Task: estimate the ML-HSE06 hybrid DFT result for La2Sc4ClO8F (P4/mmm).
Answer: estimated minimum direct band gap 5.08 eV